Estimates, from a fitted model

Example 2.3. HgCdSiTe<sub>4</sub> has an ML-estimated band gap energy of 1.07 eV.